Estimates, from a fitted model

LiCu4Si2 (ML-estimated lattice thermal conductivity: 3.85 W/(m K))
Sr0.0094Eu0.9306Fe4Sb12.08 (#204) (ML-estimated lattice thermal conductivity: 1.55 W/(m K))